Machine-learning estimates, not calculations

Calculations on an extra, interstitial copper atom beside tantalum substituting for aluminum in sapphire (Al2O3) with surrogate HSE06 (remark: shallow levels aren't counted) yield a E(-1/-2) − E_VBM of 7.54 eV.

Calculations on interstitial H next to interstitial Li in monoclinic HfO2 with surrogate HSE06 yield a binding energy for all-neutral constituents of 3.36 eV.

Calculations on Al on the Ti site next to Fe substituting for Ti in rutile TiO2 with surrogate HSE06 yield an equilibrium binding energy at mid-gap of -0.02 eV.

Calculations on the K_Ga-N_As pair in zinc-blende GaAs with ML-predicted HSE06 (remark: shallow levels aren't counted) yield a ε(-1/-2) above the valence band maximum of 0.61 eV.